Estimated by a model fitted to DFT

[estimated r2SCAN+rVV10] I4/mcm Zr2Si(101) on a P63/mmc Mg(10-10) substrate: work of separation per unit area = 2 J m⁻²
[estimated r2SCAN+rVV10] P-3m1 SiTe2(01-11) on a Fm-3m CaF2(110) substrate (remark: this method failed a lab check: work of separation): work of separation per unit area = 0.2 J m⁻²
[estimated r2SCAN+rVV10] P4/mmm TaRu(111) on I4/mmm WSi2(001): work of separation per unit area = 4.7 J m⁻²
[estimated r2SCAN+rVV10] Fm-3m Ir(100) on a P63/mmc Sr(10-10) substrate: work of separation per unit area = 3.3 J m⁻²
[estimated r2SCAN+rVV10] I41md NbAs(101) on a C2/m SrBi2O4(100) substrate (remark: this method failed a lab check: work of separation): work of separation per unit area = 0.6 J m⁻²
[estimated r2SCAN+rVV10] Cmcm Pd3Te2(010) on R-3m PdCoO2(0001): work of separation per unit area = 3.2 J m⁻²
[estimated r2SCAN+rVV10] P-3m1 SiTe2(01-11) on a R-3m Bi2Te3(0001) substrate (remark: this method failed a lab check: work of separation): work of separation per unit area = 0.2 J m⁻²
[estimated r2SCAN+rVV10] Fm-3m NiO(100) on a P42/mnm GeO2(100) substrate: work of separation per unit area = 1 J m⁻²